{"compound": "AuPbF", "space_group": "C2", "method": "ML-r2SCAN", "formation energy per atom [eV/atom]": -1.14}